Task: estimate the ML-DFT-HSE06 result for the Ba5Si2O8F2 (10-2) surface (space group #14) (from the bulk band edges).
Answer: ionization potential 5.06 eV

Q: What does ML-r²SCAN+rVV10 give for Tl3YPu2Te6 (space group #12) (remark: without LO-TO splitting)?
A: The maximum zone-center phonon frequency (no LO-TO splitting) is 149 1/cm.

Q: What does ML-r²SCAN+U give for LuTiO3 (space group #15) (at 300 K)?
A: The phonon thermal conductivity of the isotopically pure crystal is 4.6 W/(m K).

Task: estimate the ML-DFT-r2SCAN result for C7H8N2 (space group I-4).
Answer: isotopically pure average lattice thermal conductivity at room temperature (r2SCAN, BTE) 2.08 W/(m K)

Task: estimate the ML-DFT-r2SCAN result for NbV2Pd15Au18 (space group #93).
Answer: plasma frequency 3.07 eV

Q: What does ML-DFT-r2SCAN give for a neutral Va_H center in C20H18O2 (space group #2) (H-rich)?
A: The formation energy E_f is 1.91 eV.

Q: What does an ML model of a dielectric-dependent hybrid with spin–orbit coupling give for the SrSnO3–KTa0.25Nb0.75O3 heterointerface, (001) orientation, at the in-plane lattice constant of Ba0.5Sr0.5Hf0.25Sn0.75O3 (remark: this method failed a lab check)?
A: The conduction band lineup (KTa0.25Nb0.75O3 measured from SrSnO3) is -0.58 eV.

Task: estimate the ML-r²SCAN+rVV10 result for a film of AlP(110) on Au(111) (remark: this method failed a lab check).
Answer: ideal work of separation 1.50 J/m²

Q: What does ML-HSE06 with spin–orbit coupling give for the AlAs0.625P0.375–Ge0.9375Sn0.0625 heterointerface, (001) orientation, at the in-plane lattice constant of AlAs0.25P0.75 (remark: this method failed a lab check)?
A: The valence band lineup (AlAs0.625P0.375 measured from Ge0.9375Sn0.0625) is -1.63 eV.

Task: estimate the ML-RPBE result for the Mg2TiIr5B2 (110) surface (space group #127).
Answer: CO adsorption energy (RPBE) -1.81 eV

Task: estimate the ML-DFT-HSE06 result for CeHBr2 (space group R3m).
Answer: estimated Eg 3.93 eV

Q: What does ML-r²SCAN, averaged at 300 K, over all directions give for AgCu2Sc3S6 (space group #157)?
A: The direction-averaged hole mass is 0.88 m_0.